Learned estimates of DFT results for real and hypothetical materials (not simulated directly).

compound & symmetry & functional & remark & result \\
\hline
CuTe(001) (Pmmn)/Sr3P4(110) (Fdd2) interface & - & ML-r²SCAN+rVV10 with HSE06 band edges & this method failed a lab check & hole barrier 0.49 eV \\
orthorhombic BaCa5Fe7P7Ir7 & Amm2, no. 38 & ML-r²SCAN & - & states at the Fermi level 0.330 per eV per atom \\
monoclinic Hf5Pd & C2/m, no. 12 & ML-r²SCAN & - & resistivity times mean free path along worst axis 17.0 ×10⁻¹⁶ Ω m² \\
cubic CaIrIn3 & Pm-3m, no. 221 & ML-r²SCAN & - & reflectance (633 nm) 51.2 % \\
Fm-3m Pt(110) on P4/nmm ThOTe(001), fit 2 & - & ML-r²SCAN+rVV10 with HSE06 band edges & this method failed a lab check & hole barrier 0.64 eV \\
tetragonal Sc5Cu4In & P4/mmm, no. 123 & ML-r²SCAN & - & resistivity times mean free path along worst axis 16.1 ×10⁻¹⁶ Ω m² \\
monoclinic PdGeTe4 & P2/m, no. 10 & ML-rev-vdW-DF2 & - & volume 25.7 Å³ per atom \\
tetragonal Ni2Pt9F & P4/mmm, no. 123 & ML-r²SCAN & - & lowest plasmon 22.3 eV \\